crystal  theory  remark  n-type Schottky barrier [eV]
Zr3In/GaAs (100) stack  ML-r2SCAN with HSE06 band edges  this method failed a lab check  0.42
ErGa2/InAs (100) stack  ML-r2SCAN with HSE06 band edges  this method failed a lab check; 4f levels left out  -0.57
Mo3S4/InAlAs2 (001) stack  ML-r2SCAN with HSE06 band edges  this method failed a lab check  0.64
CaAu5/SiGe (110) stack  ML-r2SCAN with HSE06 band edges  this method failed a lab check  0.79
YGa2/Si (111) stack, with Hf segregated at the interface  ML-r2SCAN with HSE06 band edges  this method failed a lab check  0.27
YAg on InAlAs2(001)  ML-r2SCAN with HSE06 band edges  this method failed a lab check  0.17
HfRh3 on H-terminated diamond(111)  ML-r2SCAN with HSE06 band edges  this method failed a lab check  4.44
CaMg2/Ge (100) stack  ML-r2SCAN with HSE06 band edges  this method failed a lab check  0.27
ZrW2/Si (110) stack, with Sr segregated at the interface  ML-r2SCAN with HSE06 band edges  this method failed a lab check  0.33
Nb3In/Si (111) stack, with S segregated at the interface  ML-r2SCAN with HSE06 band edges  this method failed a lab check  0.38
CrSi/Si (100) stack, with Pt segregated at the interface  ML-r2SCAN with HSE06 band edges  this method failed a lab check  0.72
YGe/AlP (110) stack  ML-r2SCAN with HSE06 band edges  this method failed a lab check  0.55
TiRh3 on β-Ga2O3(001)  ML-r2SCAN with HSE06 band edges  this method failed a lab check  0.28
PtSn2/InGaP2 (110) stack  ML-r2SCAN with HSE06 band edges  this method failed a lab check  0.98
CaMg2/AlGaN2 (10-10) stack  ML-r2SCAN with HSE06 band edges  this method failed a lab check  1.95
Ta2AlC on BP(001)  ML-r2SCAN with HSE06 band edges  this method failed a lab check  0.90